Values estimated by a neural network for real and hypothetical materials (not simulated directly)

PdB [Cmcm], (100) surface by ML-RPBE => adsorption energy of H by RPBE -0.10 eV
β-Co(110)/Bi2In4S9(001) stack by ML-r2SCAN+rVV10 with HSE06 band edges (remark: this method failed a lab check) => electron barrier 0.47 eV
PdY4CaBa4 [P4/mmm, No. 123] by ML-r2SCAN => formation energy -0.09 eV per atom
gallium phosphide/InxGa1−xP (x = 0.5625) (substrate: GaP(001)) by ML-HSE06+SOC (remark: this method failed a lab check) => hole barrier from the first layer into the second -0.24 eV
bismuth oxybromide monolayer in contact with platinum(110) by ML-r2SCAN+rVV10 => unrelaxed work of separation 0.72 J/m²
GaTl2Sc5N2O8 [R-3m, No. 166] by ML-r2SCANh => predicted band gap 1.99 eV
La6Zn12Ag3Ge10Pt15 [P4/mmm, No. 123] by ML-r2SCAN => formation energy -0.72 eV per atom
amorphous Hf83Ti17 oxide by ML-r2SCAN+rVV10 (remark: a learned potential made the glass) => formation energy -3.67 eV/atom
MoLa2Ba3O9 [P-3m1, No. 164] by ML-r2SCAN => mean electron effective mass 1.56 electron masses
amorphous Ca0.9B0.1O1.05/gallium nitride insulator-semiconductor interface by ML-r2SCAN with hybrid band edges (remark: a learned potential made the glass; this method failed a lab check) => electron barrier 1.29 eV
(110) Pb2Ba3O3 surface [Cmcm, No. 63] by ML-r2SCAN+rVV10 => work function 2.50 eV
a-(La2O3)0.95(Lu2O3)0.05 by ML-r2SCAN with HSE06's shift (remark: a learned potential made the glass; this method failed a lab check) => predicted Tauc gap 4.83 eV
Cs3Gd(PO4)2 [P21] by ML-r2SCAN => hole mass 19.4 m_e
(110) MgCaSbF surface [Pmm2, No. 25] by ML-r2SCAN => ionization potential 3.98 eV
InBO3 [P-31c], interstitial Ag by an ML model of the study of a defect (r2SCAN, against HSE06's band edges) (remark: further charges may be stable) => defect's formation energy in mid-gap, under the growth that favours it 3.97 eV
niobium diselenide (0001)/gallium phosphide (110) stack by ML-r2SCAN+rVV10 with HSE06 band edges (remark: this method failed a lab check) => electron barrier 1.54 eV
Al4Na3As3Se7 [I-42m, No. 121] by ML-r2SCAN+rVV10 => formation energy -0.90 eV per atom
Cu3Au(111) on AlN(11−20) (wurtzite structure) by ML-r2SCAN+rVV10 (remark: this method failed a lab check) => work of separation 1.70 J/m²
Ni2ThDy [R-3m, No. 166], neutral Ni monovacancy (VNi), Ni-rich by ML-r2SCAN => formation energy 1.15 eV
BaCoB2O8 [Fmmm, No. 69] by ML-r2SCAN+U => bulk modulus 77 GPa
Hg3GeO2F6 [P-3m1] by ML-r2SCAN+rVV10 => hole mass 3.6 m_e
Ba5As3O12F [P63/m] by ML-r2SCAN => mean electron effective mass 0.48 electron masses
SrCd2F5·2H2O [Immm], (010) surface by ML-r2SCAN+rVV10 => ionization potential 7.16 eV
(010) TiBa2SiP4 surface [C2/c, No. 15], from the bulk band edges by ML-HSE06 => ionization potential 3.73 eV